Surrogate-model predictions

crystal, case, theory, remark, result
monoclinic HfO2, nearest-neighbor pair of interstitial Co and C in place of one Hf atom, surrogate HSE06, shallow levels aren't counted, transition level above valence band (-2/-3) 4.59 eV
corundum (Al2O3), C occupying one Al site in the first coordination shell of a single Be atom replacing Al, surrogate HSE06, shallow levels aren't counted, +3/+2 ionization level above the VBM 0.04 eV